Predictions of a model fitted to DFT for real and hypothetical materials:

[ML-r²SCAN+rVV10] a-AlScOx (Al:Sc = 80:20) (remark: a learned potential made the glass): energy of formation ΔE_f = -3.35 eV/atom
[ML-r²SCAN+rVV10] a-Al0.59Mg0.18K0.12Si0.11O1.34 (remark: a learned potential made the glass): energy of formation ΔE_f = -3.07 eV/atom
[ML-r²SCAN+rVV10] a-La0.92Hf0.08Ox (remark: a learned potential made the glass): energy of formation ΔE_f = -3.68 eV/atom
[ML-r²SCAN+rVV10] amorphous Cu66Zn19P15 oxide (remark: a learned potential made the glass): energy of formation ΔE_f = -1.55 eV/atom
[ML-r²SCAN+rVV10] a-La0.72Te0.28O1.64 (remark: a learned potential made the glass): energy of formation ΔE_f = -2.93 eV/atom
[ML-r²SCAN+rVV10] a-Zr0.46W0.26Mg0.18Ti0.1O2.08 (remark: a learned potential made the glass): energy of formation ΔE_f = -3.07 eV/atom
[ML-DFT (r2SCAN)] amorphous Al91B9 (remark: a learned potential made the glass): energy of formation ΔE_f = 0.07 eV/atom
[ML-r²SCAN+rVV10] amorphous Ni64Si36 oxynitride with 18% N (remark: a learned potential made the glass): energy of formation ΔE_f = -1.90 eV/atom